Estimates, from a fitted model

Columns: ML-estimated band gap [eV]; ML-estimated volume per atom [Å³]
PtPb2Cs2Br8 (C2/m): 2.05 35.6
Na6Be3InSb5: 0.89 25.6
RhScBa3O6: 2.47 15.38
Ag2InZnAs3Se8: 1.45 24.5
Ta3Mg4Nd2SbO16: 4.02 12.09
Rb2Pd3O4: 1.51 18.24
NaCdP: 1.07 21.6
C1.5N0.5: 2.83 11.20